Neural-network predictions for known or invented materials (not calculations):

* InBa2Sb2F [#19]: ML-r2SCAN+rVV10 m_e* 0.36 m_e
* AlBi3Si6O18 [#143], Al-on-Si antisite (Al_{Si}): ML-r2SCAN with HSE06 band edges (remark: further charges may be stable) (1+/0) charge transition level above the VBM 0.12 eV
* In0.0625Al0.9375As0.9375Sb0.0625/InSb on GaAs(001): ML-HSE06+SOC (remark: this method failed a lab check) VBO (first layer − the second layer) -1.73 eV
* Sr0.8Sc0.2O1.54N0.17–GaN interface: ML-r2SCAN with hybrid band edges (remark: a learned potential made the glass; this method failed a lab check) CBO (insulator relative to the semiconductor) 1.33 eV
* Rb2CrO4 (rubidium chromate) [#62]: ML-hybrid DFT (HSE06) ion-clamped dielectric constant 2.65
* Ga34Cu10Ta7 [#65]: ML-DFT (r2SCAN) G 68 GPa
* Ni4VP2 [#136]: ML-DFT (r2SCAN) estimated band gap 0.00 eV
* TaTi3N4 [#194]: ML-r2SCAN, quasi-harmonic to first order r²SCAN orientation-averaged coefficient of linear thermal expansion at 300 K 7.0 10⁻⁶/K
* RhSi on an InAlAs2(001) substrate: ML-DFT (r2SCAN) specific interface energy γ_i 1.24 J/m^2
* RbBaCsCl4 [P21/m]: ML-r2SCAN+U+rVV10 m_e* 0.50 m_e
* silicon calcium oxynitride glass (Ca/(Si+Ca) = 0.09, N/(N+O) = 0.05): ML-DFT (r2SCAN) (remark: a learned potential made the glass) total dielectric constant (electronic + ionic) 4.86
* Si2CN4 [#41], Al in an interstitial position (Al_{i}), under the most favorable growth conditions for the defect: ML-r2SCAN with HSE06 band edges (remark: further charges may be stable) formation energy with the Fermi level at midgap 5.14 eV